Machine-learning estimates, not calculations

estimated r²SCAN+rVV10 gives Tl(0001) on N-ended Ta2N(0001) (ε-Fe2N structure) (remark: this method has passed no lab check, and failed one on pairs that react) an interface separation energy of 0.95 J/m2.
estimated r²SCAN+rVV10 predicts that P4/mmm TaRu(111) on Fm-3m LiBr(100) (remark: this method failed a lab check: work of separation) has a work of separation per unit area of 0.87 J/m2.
estimated r²SCAN+rVV10 gives PdHg (110) on a NbAu₂ (10-10) substrate a work of separation per unit area of 3.55 J/m2.
estimated r²SCAN+rVV10 predicts that ThGe (100) on a VIr₃ (100) substrate has a work of separation per unit area of 4.02 J/m2.
estimated r²SCAN+rVV10 predicts that P63/mmc CuS(0001) on R-3m PtCoO2(01-12) has a work of separation per unit area of 1.1 J/m2.
estimated r²SCAN+rVV10 gives CoSi₂ (110) on an Ir₃Si (110) substrate a work of separation per unit area of 5.04 J/m2.
estimated r²SCAN+rVV10 gives Fe₂B (001) on a Zr₃GeO₈ (001) substrate (remark: this method failed a lab check: work of separation) a work of separation per unit area of 2.32 J/m2.
estimated r²SCAN+rVV10 gives Nb₅Ge₃ (110) on a Mo₅Ge₃ (101) substrate a work of separation per unit area of 4.02 J/m2.
estimated r²SCAN+rVV10 gives BaMoO₃ (110) on a Sr₃GeO (100) substrate (remark: this method failed a lab check: work of separation) a work of separation per unit area of 1.02 J/m2.
estimated r²SCAN+rVV10 gives P6/mmm YGa2(10-11) on I-42d AgAlSe2(110) (remark: this method failed a lab check: work of separation) a work of separation per unit area of 1.22 J/m2.
estimated r²SCAN+rVV10 gives ZrH₂ (112) on a Mo₃Si (110) substrate a work of separation per unit area of 3.19 J/m2.
estimated r²SCAN+rVV10 gives Pm-3m AuZn(110) on R-3m KErTe2(10-14) (remark: this method failed a lab check: work of separation) a work of separation per unit area of 0.92 J/m2.